Output of a DFT surrogate for known or invented materials

compound & space group & system & functional & remark & result \\
\hline
TiCd2 & I4/mmm & (100) surface & ML-DFT-r2SCAN & - & specific surface energy 1.21 J m-2 \\
Ba2Ir2Ge2Sb & No. 12 & - & ML-DFT-r2SCAN & - & modulus of elasticity in shear 29.1 GPa \\
amorphous Al0.53Ge0.3In0.17O1.65 & - & - & ML-r²SCAN+rVV10 & a learned potential made the glass & Young's modulus E 119 GPa \\
Cu3Au(111) contact to monolayer WSi2N4 & - & - & ML-r²SCAN+rVV10 with HSE06 band edges & this method failed a lab check & electron injection barrier 1.38 eV \\
Bi3Tl–amorphous ZrO2 interface & - & - & ML-DFT-r2SCAN & a learned potential made the glass; this method failed a lab check & effective work function 4.19 eV \\
amorphous Y0.6Zr0.4O1.7 on monolayer MoS2 & - & - & ML-r²SCAN with hybrid band edges & a learned potential made the glass; this method failed a lab check & CBO (Y0.6Zr0.4O1.7 − MoS2) 3.10 eV \\
Bi2CuInO6 & C2/c & - & ML-r²SCAN and r²SCAN+rVV10 & - & static k value 32.3 \\
CsBa2Ca4As5 & No. 8 & T = 300 K & ML-r²SCAN+rVV10 & - & κL (isotopically pure) 1.25 W/m·K \\